A fitted model's guesses for possibly hypothetical materials (not first-principles results)

Calculations on CuZn(110)/rutile-type silica(110) with ML-r2SCAN+rVV10 with HSE06 band edges yield an n-type barrier height of 3.31 eV.
With ML-r2SCAN+rVV10 with HSE06 band edges, we obtain for ruthenium aluminide (110)/indium tantalate (−111) an n-type barrier height of 1.92 eV.
With ML-r2SCAN+rVV10 with HSE06 band edges, we obtain for niobium(110)/niobium pentoxide (111) an n-type barrier height of 0.29 eV.
With ML-r2SCAN+rVV10 with HSE06 band edges, we obtain for titanium nitride (001)/gallium nitride (11−20) an n-type barrier height of 0.78 eV.
With ML-r2SCAN+rVV10 with HSE06 band edges, we obtain for thallium(0001)/lithium carbonate (001) an n-type barrier height of 3.04 eV.
Calculations on Cd(0001) on KBr(110) (rock salt structure) with ML-r2SCAN+rVV10 with HSE06 band edges yield an n-type barrier height of 2.27 eV.
Calculations on magnesium(0001)/aluminum phosphate (10−12) with ML-r2SCAN+rVV10 with HSE06 band edges yield an n-type barrier height of 2.00 eV.
With ML-r2SCAN+rVV10 with HSE06 band edges, we obtain for cobalt aluminide (110)/β-gallia-type gallium oxide (010) an n-type barrier height of 0.75 eV.